Learned estimates of DFT results (not simulated directly).

[ML-r²SCAN+rVV10] calcium lanthanum strontium selenide (CaLa2SrSe5) (space group No. 140): me* (∥ ab) = 0.54 mₑ
[ML-r²SCAN+rVV10] Tl2GeSeO6 (space group No. 146): me* (∥ ab) = 1.02 mₑ
[ML-r²SCAN+rVV10] K2Cu(O2)Cl4 (space group No. 139): me* (∥ ab) = 3.7 mₑ
[ML-r2SCAN meta-GGA] calcium hafnium titanium oxide (Ca4Hf3TiO12) (space group No. 148): me* (∥ ab) = 6.2 mₑ
[ML-r2SCAN meta-GGA] Ca3Bi9B36O (space group No. 160): me* (∥ ab) = 0.36 mₑ
[ML-r2SCAN meta-GGA] ZnTe3Os2S3 (space group No. 136): me* (∥ ab) = 0.55 mₑ
[ML-r²SCAN+U] LiCoTlF6 (space group P42nm): me* (∥ ab) = 0.69 mₑ
[ML-r²SCAN+U] CrZrPbO6 (space group P42nm): me* (∥ ab) = 7.2 mₑ